a-La–Ti–Sr–O (26.7 at.% La, 6.8 at.% Ti, 6.4 at.% Sr and 60.1 at.% O) | ML-r2SCAN+rVV10 (remark: a learned potential made the glass) | ρ: 5.64 g cm⁻³
interface of CaTiO3 with YAlO3 on a (001) LaAlO3 substrate | an ML model of a dielectric-dependent hybrid+SOC (remark: this method failed a lab check) | ΔE_c (YAlO3 relative to CaTiO3): 3.02 eV
amorphous Hf44Zr31Si25 oxide | ML-r2SCAN with HSE06's shift (remark: a learned potential made the glass; this method failed a lab check) | estimated Tauc gap: 5.45 eV
amorphous Cr47Zr18Ba18Si17 oxide | ML-r2SCAN+rVV10 (remark: a learned potential made the glass) | Young's modulus: 52.6 GPa
stack of two GeH monolayers | ML-r2SCAN+rVV10 (remark: this method failed a lab check) | interfacial work of separation: 0.219 J m⁻²
amorphous Ta0.51Si0.49O1.612N0.429 | ML-r2SCAN meta-GGA (remark: a learned potential made the glass) | total dielectric constant (electronic + ionic): 10.9
HfTe2 contact to SnS monolayer | ML-r2SCAN+rVV10 | rigid work of separation: 0.30 J m⁻²
ScPSe3 [R-3] | ML-r2SCAN+rVV10 | estimated energy gap: 1.32 eV
RhPd7NiSc2La8 [C2/m] | ML-r2SCAN meta-GGA | estimated energy gap: 0.00 eV
K2BiCl5 [Pnma] | ML-HSEsol | E_f: -1.67 eV per atom
Ta2Si on β-Ga2O3(010) | ML-r2SCAN with HSE06 band edges (remark: this method failed a lab check) | n-type SBH: 0.30 eV
Si0.59375Ge0.40625/Ge on GaAs(110) | ML-HSE06+SOC (remark: this method failed a lab check) | ΔE_v (Si0.59375Ge0.40625 relative to Ge): -0.38 eV
amorphous Zr62Ta14Co12Ni12 (at.%) | ML-r2SCAN meta-GGA (remark: a learned potential made the glass) | ρ: 8.26 g cm⁻³
As2Se2O9(10-14) surface [R-3c] | ML-r2SCAN meta-GGA | E_surf: 0.37 J m⁻²
amorphous Si69Sr31 oxynitride with 17% N | ML-r2SCAN meta-GGA (remark: a learned potential made the glass) | estimated E_g (with band tails): 3.55 eV
Sr2PoO4 [I41/amd] | ML-r2SCAN meta-GGA | average lattice thermal conductivity κ_L at 300 K without isotope scattering (Boltzmann transport equation, r2SCAN): 3.04 W/(m K)
amorphous Si63Al23Sc14 oxide | an ML model of a learned potential | ρ: 2.47 g cm⁻³
Ga3ScC3(10-12) surface [P63/mmc], from the bulk band edges | ML-r2SCAN meta-GGA | valence band maximum below the vacuum level: 4.27 eV
GaAuTeSe [Cc] | ML-r2SCAN+rVV10 | estimated energy gap: 1.13 eV
Fm-3m Mg2Ge(110) on Pm-3m BaSnO3(110), fit 2 | ML-r2SCAN+rVV10 (remark: this method failed a lab check) | separation work: 2.14 J m⁻²
Na3Tl2Br5 [C2/m] | ML-r2SCAN+rVV10 | m_h: 1.13 m_0
B3Se(10-10) surface [P-6m2] | ML-r2SCAN meta-GGA | r²SCAN ΔE_ads(N): 0.15 eV
LaPb3/Si (110) stack, with interfacial F | ML-r2SCAN with HSE06 band edges (remark: this method failed a lab check) | n-type SBH: 0.53 eV
YTaO4 [Pna21], (100) surface | ML-r2SCAN meta-GGA | valence band maximum below the vacuum level: 6.72 eV
Hf15TiO32 [Im-3m], Al on Ti's site | ML-DD-RSH-CAM (remark: further charges may be stable) | charge-state transition level (0/-) referenced to the VBM: 1.55 eV
InTaO4·H2O [P-1] | ML-HSE06 hybrid DFT | estimated energy gap: 5.35 eV
Ag2SrBaTe2F2 [P4mm], Ga substituting for Sr | ML-HSE06 hybrid DFT (remark: further charges may be stable) | charge-state transition level (0/-) referenced to the VBM: 0.75 eV
SnHfCu [I4/mmm] | ML-PBEsol+SOC | ρ(300 K): 16.4 μΩ cm
Mg2Y [Cmcm] | ML-r2SCAN meta-GGA | unscreened plasma frequency: 3.64 eV
Ca2Si3O8 [P21/c] | ML-r2SCAN+rVV10 | shear modulus of elasticity: 40.6 GPa
IrO2 (110)/SrH2 (001) interface | ML-r2SCAN+rVV10 with HSE06 band edges (remark: this method failed a lab check) | n-type SBH: 2.06 eV
Zn2CoCu3Ni4 [C2/m] | ML-r2SCAN meta-GGA | estimated energy gap: 0.00 eV